* TiN(001) deposited on zircon-structured YVO<sub>4</sub>(100): ML-r²SCAN+rVV10 (remark: this method failed a lab check) work of separation (WoS) 0.93 J/m^2
* RbH<sub>2</sub>I (space group Pmmn, No. 59): ML-r²SCAN+rVV10 hole effective mass m<sub>p</sub>* 2.32 m0
* NaSr<sub>3</sub>NbO<sub>6</sub> (space group R-3c, No. 167): ML-r2SCAN average linear thermal expansivity at room temperature 13.3 ×10⁻⁶ K⁻¹
* glassy Al<sub>0.68</sub>Ta<sub>0.32</sub>O<sub>1.82</sub>: ML-r²SCAN with HSE06's shift (remark: a learned potential made the glass; this method failed a lab check) predicted band gap energy by the Tauc method 4.98 eV